Output of a DFT surrogate for known or invented materials (not simulated directly):

ML-HSE run on In5P3Te2S (space group Pmm2) finished: reflectance below the gap = 0.234
ML-HSE run on LiCa2YSe4 (space group P2/m) finished: reflectance below the gap = 0.157
ML-HSE run on Ge3Au2S3 (space group R-3) finished: reflectance below the gap = 0.275
ML-HSE run on LaTlSe3 (space group P2_1/m) finished: reflectance below the gap = 0.238